Compound	Space group	Theory	Predicted bandgap energy [eV]
YVO4	P2_1/m	ML-r²SCAN+D4	3.34
B2TeS2	Cmcm	ML-r²SCAN+rVV10	1.29